# ML estimates for possibly hypothetical materials (not first-principles results)

When C23H22BrN3O3 (space group P1) is calculated with ML-r²SCAN+rVV10, the density is 1.54 g cm⁻³. When LiInCl4 (lithium indium chloride) (space group C2/m) is calculated with ML-r²SCAN+rVV10, the density is 3.16 g cm⁻³. When Mn2Cr3Li13B10HF10 (space group P4/mmm) is calculated with ML-DFT (r2SCAN), the density is 3.18 g cm⁻³. We ran ML-DFT (r2SCAN) on SrCa2Cu9 intermetallic (space group R-3m) and found that its density is 6.28 g cm⁻³.